Approximate values from a learned model for real and hypothetical materials:

ML-r2SCAN with HSE06 band edges predicts that a Sc5Si3 contact to α-Ga2O3 (0001) (remark: this method failed a lab check) has an n-type Schottky barrier of -0.08 eV.

ML-r2SCAN with HSE06 band edges predicts that a SrVO3 contact to Si (100), with Al segregated at the interface (remark: this method failed a lab check) has an n-type Schottky barrier of 0.52 eV.

ML-r2SCAN with HSE06 band edges gives a NbRh3 contact to Si (111) (remark: this method failed a lab check) an n-type Schottky barrier of 0.63 eV.

ML-r2SCAN with HSE06 band edges predicts that a ZrRh3 contact to β-Ga2O3 (010) (remark: this method failed a lab check) has an n-type Schottky barrier of 0.40 eV.

ML-r2SCAN with HSE06 band edges predicts that a RhGa contact to Ge (100) (remark: this method failed a lab check) has an n-type Schottky barrier of 0.62 eV.

ML-r2SCAN with HSE06 band edges gives a ScRh contact to ZnTe (001) (remark: this method failed a lab check) an n-type Schottky barrier of 1.04 eV.

ML-r2SCAN with HSE06 band edges predicts that a LaSn3 contact to 4H-SiC (000-1) (remark: this method failed a lab check) has an n-type Schottky barrier of 2.49 eV.

ML-r2SCAN with HSE06 band edges predicts that a ScRe2 contact to GaSb (100) (remark: this method failed a lab check) has an n-type Schottky barrier of 0.27 eV.

ML-r2SCAN with HSE06 band edges predicts that an Er5Ga3 contact to GaN (10-10) (remark: this method failed a lab check; 4f levels left out) has an n-type Schottky barrier of 0.78 eV.

ML-r2SCAN with HSE06 band edges gives a Pt7Cu contact to GaAs (100) (remark: this method failed a lab check) an n-type Schottky barrier of 0.70 eV.

ML-r2SCAN with HSE06 band edges gives a PtSn contact to AlGaSb2 (110) (remark: this method failed a lab check) an n-type Schottky barrier of 0.48 eV.

ML-r2SCAN with HSE06 band edges gives a Pt2Te3 contact to H-terminated diamond (111) (remark: this method failed a lab check) an n-type Schottky barrier of 4.81 eV.

ML-r2SCAN with HSE06 band edges gives an AuAl2 contact to Si (100), with Zn segregated at the interface (remark: this method failed a lab check) an n-type Schottky barrier of 0.63 eV.

ML-r2SCAN with HSE06 band edges gives a Nb3Ge contact to CdS (0001) (remark: this method failed a lab check) an n-type Schottky barrier of -0.12 eV.

ML-r2SCAN with HSE06 band edges gives RhGe on Ge(111) (remark: this method failed a lab check) an n-type Schottky barrier of 0.67 eV.

ML-r2SCAN with HSE06 band edges predicts that a Sc2Pt contact to H-terminated diamond (100) (remark: this method failed a lab check) has an n-type Schottky barrier of 4.26 eV.

ML-r2SCAN with HSE06 band edges gives a VP contact to ZnO (0001) (remark: this method failed a lab check) an n-type Schottky barrier of -0.28 eV.

ML-r2SCAN with HSE06 band edges gives a Pd2As contact to InGaP2 (001) (remark: this method failed a lab check) an n-type Schottky barrier of 0.99 eV.

ML-r2SCAN with HSE06 band edges predicts that Pd2Ga on H-terminated diamond(110) (remark: this method failed a lab check) has an n-type Schottky barrier of 4.91 eV.

ML-r2SCAN with HSE06 band edges predicts that a PdGa5 contact to Cd2SeTe (001) (remark: this method failed a lab check) has an n-type Schottky barrier of -0.04 eV.

ML-r2SCAN with HSE06 band edges gives a Nb6C5 contact to GaN (000-1) (remark: this method failed a lab check) an n-type Schottky barrier of 0.90 eV.

ML-r2SCAN with HSE06 band edges predicts that a V3Pt contact to ZnO (10-10) (remark: this method failed a lab check) has an n-type Schottky barrier of -0.12 eV.

ML-r2SCAN with HSE06 band edges gives a Lu3Si5 contact to β-Ga2O3 (100) (remark: this method failed a lab check) an n-type Schottky barrier of 0.00 eV.

ML-r2SCAN with HSE06 band edges gives a Mo8P5 contact to AlAs (001) (remark: this method failed a lab check) an n-type Schottky barrier of 0.94 eV.

ML-r2SCAN with HSE06 band edges predicts that a MgPd contact to AlGaN2 (000-1) (remark: this method failed a lab check) has an n-type Schottky barrier of 2.20 eV.

ML-r2SCAN with HSE06 band edges predicts that BaSi on H-terminated diamond(111) (remark: this method failed a lab check) has an n-type Schottky barrier of 3.03 eV.

ML-r2SCAN with HSE06 band edges gives a RhBi contact to 6H-SiC (000-1) (remark: this method failed a lab check) an n-type Schottky barrier of 1.10 eV.

ML-r2SCAN with HSE06 band edges gives a La5Si3 contact to GaAs (110) (remark: this method failed a lab check) an n-type Schottky barrier of 0.57 eV.

ML-r2SCAN with HSE06 band edges gives a RhGa contact to Si (111) (remark: this method failed a lab check) an n-type Schottky barrier of 0.66 eV.

ML-r2SCAN with HSE06 band edges predicts that Rh2Si on AlN(000-1) (remark: this method failed a lab check) has an n-type Schottky barrier of 2.66 eV.

ML-r2SCAN with HSE06 band edges predicts that a TiS contact to 6H-SiC (0001) (remark: this method failed a lab check) has an n-type Schottky barrier of 0.36 eV.

ML-r2SCAN with HSE06 band edges predicts that an Y3Au2 contact to Si (100), with Au segregated at the interface (remark: this method failed a lab check) has an n-type Schottky barrier of 0.15 eV.